# Learned estimates of DFT results (not simulated directly)

With ML-HSE06, we obtain for amorphous 75.7SiO2–16.2TiO2–8.1Al2O3 (mol%) (remark: a learned potential made the glass) a predicted gap with tail states of 4.63 eV. Calculations on amorphous 59.2SiO2–26.8La2O3–14.1Y2O3 (mol%) with ML-r2SCAN (remark: a learned potential made the glass) yield a predicted gap with tail states of 4.51 eV. Calculations on amorphous Ga29As18Te53 with ML-HSE06 (remark: a learned potential made the glass) yield a predicted gap without tail states of 1.58 eV. With ML-HSE06, we obtain for amorphous Se82La18 oxide (remark: a learned potential made the glass) a predicted gap with tail states of 4.43 eV. With ML-r2SCAN, we obtain for amorphous Al70Si30 oxynitride with 40% N (remark: a learned potential made the glass) a predicted gap with tail states of 3.20 eV. With ML-r2SCAN, we obtain for amorphous Al66Si21Mo13 oxide (remark: a learned potential made the glass) a predicted gap with tail states of 3.02 eV. With ML-HSE06, we obtain for amorphous 66.7SiO2–26.7Sc2O3–6.7Al2O3 (mol%) (remark: a learned potential made the glass) a predicted gap with tail states of 5.58 eV. Calculations on amorphous As26S66Te8 with ML-r2SCAN+D3 (remark: a learned potential made the glass) yield a predicted gap without tail states of 1.80 eV. Calculations on amorphous Si0.44Y0.41In0.15O0.914N0.537 with ML-HSE06 (remark: a learned potential made the glass) yield a predicted gap with tail states of 3.78 eV. With ML-r2SCAN, we obtain for amorphous 71GeO2–29Sc2O3 (mol%) (remark: a learned potential made the glass) a predicted gap with tail states of 3.81 eV. With ML-r2SCAN+D3, we obtain for amorphous Ge24Si16Te60 (remark: a learned potential made the glass) a predicted gap without tail states of 1.07 eV. With ML-HSE06, we obtain for amorphous Ge13Ga7Te80 (remark: a learned potential made the glass) a predicted gap without tail states of 1.24 eV. With ML-HSE06, we obtain for amorphous 65.8SiO2–20.8Sc2O3–13.4Al2O3 (mol%) (remark: a learned potential made the glass) a predicted gap with tail states of 5.59 eV. Calculations on amorphous As29Sb11Ge3Se43Te14 with ML-HSE06 (remark: a learned potential made the glass) yield a predicted gap without tail states of 1.86 eV. With ML-HSE06, we obtain for amorphous Si25Ga26S49 (remark: a learned potential made the glass) a predicted gap without tail states of 2.54 eV. Calculations on amorphous Si0.73Al0.16Y0.11O1.135N0.487 with ML-HSE06 (remark: a learned potential made the glass) yield a predicted gap with tail states of 4.64 eV.